Formula  Symmetry  System  Method  Remark  Result
WMo₃Se₂S₆  P6̄m2  -  ML-HSE06+D3  -  estimated band gap 1.1 eV
Pb₀.₅Ca₀.₅HfO₃/Sr₀.₅Ca₀.₅Zr₀.₅Ti₀.₅O₃ interface on SrHfO₃(001)  -  -  an ML model of a dielectric-dependent hybrid + SOC  this method failed a lab check  electron barrier from Ca₀.₅Pb₀.₅HfO₃ into Sr₀.₅Ca₀.₅Zr₀.₅Ti₀.₅O₃ -1.1 eV
amorphous Ge10As55Y35  -  -  ML-r²SCAN with HSE06's shift  a learned potential made the glass; this method failed a lab check  estimated E_g (Tauc) 1.9 eV
Th₃Cd₂C  Cmmm  -  ML-DFT-r2SCAN  -  compression modulus 75 GPa
CoSi on top of ZnO(101̄0)  -  -  ML-r²SCAN with HSE06 band edges  this method failed a lab check  Schottky barrier Φ_n -0.1 eV
K₃Na₂Y₃Be₃H₂₀  Cm  -  ML-DFT-r2SCAN  -  high-frequency dielectric constant ε_∞ (r2SCAN) 3.3
(101) SrSiS₄ surface  I4̄  from the bulk band edges  ML-DFT-r2SCAN  -  valence band maximum below the vacuum level 5.6 eV
non-crystalline 31.6Nb₂O₅-44.7TiO₂-23.7SiO₂ (mol%)  -  -  ML-r²SCAN+rVV10  a learned potential made the glass  energy of formation -3.0 eV/atom
(112̄0) BaMgZn₂Si₂ surface  P3̄m1  -  ML-DFT-r2SCAN  -  surface energy 0.8 J/m^2
Sc₃PtAg₂  P4/mmm  -  ML-DFT-r2SCAN  -  heat of formation -0.6 eV/atom
interface between Cu(111) and C49-structured HfSi₂(111)  -  -  ML-r²SCAN+rVV10  this method failed a lab check  work of separation 2.8 J/m^2
(0001) Zr₁₄Al₇SiIr₂ surface  P3̄1m  -  ML-DFT-r2SCAN  -  E_vac − E_F 3.4 eV
AlSnBrCl₄  C2/m  -  ML-r²SCAN+rVV10  -  estimated band gap 3.6 eV
In₄Al₃P₇  Imm2  P self-interstitial (Pᵢ)  ML-r²SCAN+rVV10 with HSE06 band edges  further charges may be stable  (0/+) CTL above the VBM 1.0 eV
Gd₂SnTe₅  Pbam  -  ML-DFT-r2SCAN  -  estimated band gap 0.0 eV
BaMg₂Sc₂Hg₃Se₉  C2  F substituting for Se (FSe), growth conditions most conducive to defect formation  ML-r²SCAN+rVV10 with HSE06 band edges  further charges may be stable  E_form (E_F at midgap) 1.3 eV
amorphous SiO₂/HfO₂ stack with an oxide layer whose cations are 75% promethium and 25% magnesium  -  -  ML-DFT-r2SCAN  a learned potential made the glass; this method failed a lab check; the HfO2 is largely crystalline  threshold-voltage change (ΔV_TH) -0.52 V
PbCe₂Si₂O₈  Pc  -  ML-DFT-r2SCAN  -  estimated band gap 0.9 eV
(0001) CsTbS₂ surface  R3̄m  -  ML-r²SCAN+rVV10  -  surface energy 0.5 J/m^2
LaN₂Al₃  Cmcm  -  ML-DFT-r2SCAN  -  heat of formation -1.1 eV/atom
indium (In)  P6₃/mmc  isolated V solute atom  ML-DFT-r2SCAN  -  dissolution energy from the elemental solute 0.9 eV
Ca2Ir3Al9  Cmcm  -  ML-DFT-r2SCAN  -  plasma energy 3.2 eV
YGe(001) [Cmcm]/SiO₂(101) [P4₁2₁2] Schottky contact  -  -  ML-r²SCAN+rVV10 with HSE06 band edges  this method failed a lab check  Schottky barrier Φ_n 2.4 eV
FSnZn₁₇  R3m  -  ML-DFT-r2SCAN  -  estimated band gap 0.0 eV
amorphous Si73Ti27 oxide  -  -  ML-r²SCAN+rVV10  a learned potential made the glass  energy of formation -3.0 eV/atom
interface between Pb(001) and GeO₂(100) (rutile type)  -  -  ML-r²SCAN+rVV10 with HSE06 band edges  -  Schottky barrier Φ_n -0.3 eV
potassium hexafluorotechnetate(IV) (K₂TcF₆)  C2/m  -  ML-DFT-r2SCAN  without LO-TO splitting  top zone-centre optical mode 608 1/cm
Yb2O3  P-31c  -  ML-DFT-r2SCAN  -  compression modulus 159 GPa
ZrSbS₄  Im3̄m  -  ML-r²SCAN+D4  -  shear elastic modulus 23 GPa
TiC on c-BN(110)  -  -  ML-DFT-r2SCAN  -  specific interfacial energy 2.6 J/m^2
a-Ni₄₃Fe₃₀B₁₉C₈  -  -  ML-DFT-r2SCAN  a learned potential made the glass; the modulus is about 15% above a fully relaxed glass's  tensile modulus 156 GPa
(001) LaNi₃PdB surface  P4/mmm  -  ML-DFT-r2SCAN  -  E_vac − E_F 3.2 eV